KNaHfS3 (C2/m), neutral S vacancy by ML-r2SCAN => vacancy-induced change in total magnetic moment 0.01 μ_B
Hf1 O6 Ti2 (P1), neutral oxygen-site vacancy (VO) by ML-r2SCAN+U => vacancy-induced change in total magnetic moment 0.03 μ_B
N6 Nb3 Zr2 (P6_3/mcm), neutral nitrogen-site vacancy (VN) by ML-r2SCAN => vacancy-induced change in total magnetic moment 0.00 μ_B
Al1 F1 Ge1 (P3_212), neutral fluorine-site vacancy (VF) by ML-r2SCAN => vacancy-induced change in total magnetic moment 0.02 μ_B
RbNiH9C2O10 (P-1), neutral oxygen-site vacancy (VO) by ML-r2SCAN+U => vacancy-induced change in total magnetic moment 0.01 μ_B
Mn1 O6 Pa2 (C2/m), neutral oxygen-site vacancy (VO) by ML-r2SCAN+U => vacancy-induced change in total magnetic moment 0.05 μ_B
NaBa4SiS4 (I-4), neutral S vacancy by ML-r2SCAN => vacancy-induced change in total magnetic moment 0.01 μ_B
Ag5 O12 Y4 (C2/m), neutral oxygen-site vacancy (VO) by ML-r2SCAN => vacancy-induced change in total magnetic moment 0.00 μ_B
As1 Cr1 Hg1 S1 (I2_12_12_1), neutral sulfur-site vacancy (VS) by ML-r2SCAN => vacancy-induced change in total magnetic moment 0.14 μ_B
Sr3Te2O9 (C2/c), neutral O vacancy by ML-HSE06 => vacancy-induced change in total magnetic moment 0.00 μ_B
Ba8 Bi3 Sb1 Te2 (P1), neutral tellurium-site vacancy (VTe) by ML-r2SCAN+rVV10 => vacancy-induced change in total magnetic moment 0.00 μ_B
Mo6 Ni1 O2 Zn3 (R32), neutral oxygen-site vacancy (VO) by ML-r2SCAN => vacancy-induced change in total magnetic moment 0.00 μ_B
Ag4 Au12 Mg5 Tm1 (R-3m), neutral gold-site vacancy (VAu) by ML-r2SCAN (remark: 4f moments left out) => vacancy-induced change in total magnetic moment 0.00 μ_B
Hf4NbN5 (I4/m), neutral N vacancy by ML-r2SCAN => vacancy-induced change in total magnetic moment 0.00 μ_B
Cu1 Ga1 Sn1 (I4/mmm), neutral copper-site vacancy (VCu) by ML-r2SCAN => vacancy-induced change in total magnetic moment 0.00 μ_B
Ca3 Ru3 Zn8 (Immm), neutral zinc-site vacancy (VZn) by ML-r2SCAN+rVV10 => vacancy-induced change in total magnetic moment 0.01 μ_B